Estimates, from a fitted model

For each compound: ML-estimated heat of formation [eV/atom]; ML-estimated polycrystalline shear modulus [GPa]
SrH2O2 -2.0, 19.6
orthorhombic CsH2ClO (Cmcm) -1.5, 6.1
RbTaGeTe5 -0.49, 10.0
Fe1.36Si1.64O4 -2.5, 46.6
TmOs2 -0.33, 83
GeAs2Se6 -0.18, 10.6
NiGe3 -0.15, 53
V5Al3 -0.24, 72
InAg3Rh2 -0.05, 44.9
Li3ReO5 -2.1, 47.4
Ho2Te5S13 (P-1) -0.54, 14.6
GdYP2 -1.8, 59
LiCs2CeCl6 -2.5, 10.6
Fe0.873Os0.15Sb -0.07, 63
TlAgS2 -0.19, 13.7
Na6MgBr8 -1.9, 10.6
SrLi4 -0.01, 4.28
Ta3Ge -0.24, 81
MgRh2Si -0.8, 92
rhombohedral Ge2O3F2 (R-3) -2.2, 39.7
FeI3 -0.30, 7.8
In0.7TeCd0.3 -0.40, 15.4
PdTe2O7 -1.0, 51
Rb4Sc2O5 -2.6, 21.1
Cr3.94P0.06N0.8 -0.20, 119
BrH4Al(SO4)2 (P321) -1.6, 16.6
Al4Ce -0.39, 44.3
Te0.7Se0.3 -0.03, 14.7
Ta0.75Nb0.25C0.996 -0.74, 215
Tb3Ga5S12 -1.5, 30.5
CaAg6 -0.15, 26.1
As2S2Se3 -0.10, 8.4